crystal	functional	remark	electron barrier height [eV]
HfSi on GaN(0001)	ML-r²SCAN with HSE06 band edges	this method failed a lab check	0.51
Ta3Sn on Ge(111)	ML-r²SCAN with HSE06 band edges	this method failed a lab check	0.56
Sn on diamond(111)	ML-r²SCAN with HSE06 band edges	this method failed a lab check	4.16
c-BN(110) covered by WIr₃	ML-r²SCAN with HSE06 band edges	this method failed a lab check	3.18
Hf3Rh5 on AlAs(001)	ML-r²SCAN with HSE06 band edges	this method failed a lab check	0.85
H-terminated diamond(110) covered by HfRh₃	ML-r²SCAN with HSE06 band edges	this method failed a lab check	4.76
germanium(100) covered by TaIr	ML-r²SCAN with HSE06 band edges	this method failed a lab check	0.53
gallium nitride (101̄0) covered by TiNi₂Ga	ML-r²SCAN with HSE06 band edges	this method failed a lab check	0.74
InGaAs₂(110) covered by MoIr₃	ML-r²SCAN with HSE06 band edges	this method failed a lab check	-0.21
germanium(100) covered by titanium carbide	ML-r²SCAN with HSE06 band edges	this method failed a lab check	0.43
SiGe(100) covered by LaOs₂	ML-r²SCAN with HSE06 band edges	this method failed a lab check	0.47
germanium(111) covered by PdGa₅	ML-r²SCAN with HSE06 band edges	this method failed a lab check	0.69
TaSi2 on diamond(110)	ML-r²SCAN with HSE06 band edges	this method failed a lab check	4.32
H-terminated diamond(100) covered by niobium trialuminide	ML-r²SCAN with HSE06 band edges	this method failed a lab check	4.85
cadmium sulfide (0001̄) covered by ZrBi	ML-r²SCAN with HSE06 band edges	this method failed a lab check	0.11
aluminum antimonide (001) covered by gadolinium diboride	ML-r²SCAN with HSE06 band edges	this method failed a lab check; 4f levels left out	0.82
silicon(111) covered by Hf₂Ga₃, with segregated Pd	ML-r²SCAN with HSE06 band edges	this method failed a lab check	0.46
zinc oxide (0001) covered by Ir₂Si	ML-r²SCAN with HSE06 band edges	this method failed a lab check	-0.58
boron phosphide (001) covered by ScNiGa₂	ML-r²SCAN with HSE06 band edges	this method failed a lab check	0.90
LaGe on H-terminated diamond(001)	ML-r²SCAN with HSE06 band edges	this method failed a lab check	3.36
In on 4H-SiC(000-1)	ML-r²SCAN with HSE06 band edges	this method failed a lab check	2.61
silicon(111) covered by LaPd₅	ML-r²SCAN with HSE06 band edges	this method failed a lab check	0.61
In₂AsP(110) covered by scandium antimonide	ML-r²SCAN with HSE06 band edges	this method failed a lab check	-0.17
β-Ga₂O₃(010) covered by yttrium dodecaboride	ML-r²SCAN with HSE06 band edges	this method failed a lab check	0.24
AlGaAs₂(001) covered by ScRh	ML-r²SCAN with HSE06 band edges	this method failed a lab check	0.74
aluminum nitride (0001̄) covered by zirconium digermanide	ML-r²SCAN with HSE06 band edges	this method failed a lab check	2.67
AlGaAs₂(001) covered by dinickel boride	ML-r²SCAN with HSE06 band edges	this method failed a lab check	0.97
AuIn2 on F-terminated diamond(001)	ML-r²SCAN with HSE06 band edges	this method failed a lab check	1.14
aluminum antimonide (001) covered by strontium monogermanide	ML-r²SCAN with HSE06 band edges	this method failed a lab check	0.69
zinc oxide (0001) covered by YAg	ML-r²SCAN with HSE06 band edges	this method failed a lab check	-0.33
YC2 on diamond(111)	ML-r²SCAN with HSE06 band edges	this method failed a lab check	4.23
ZrVSi on Si(001), with segregated O	ML-r²SCAN with HSE06 band edges	this method failed a lab check	0.31